Learned estimates of DFT results for materials that may not exist

the BaSi₆/Si(110) interface was studied in ML-r2SCAN with HSE06 band edges (remark: this method failed a lab check), where its ΦBn equals 0.66 eV.